formula  symmetry  functional  mean electron effective mass [m_e]
LaI₃O₉  P2₁/c  ML-r2SCAN meta-GGA  2.8
Gd₂Si₂O₇  Fd3̄m  ML-r2SCAN meta-GGA  4.3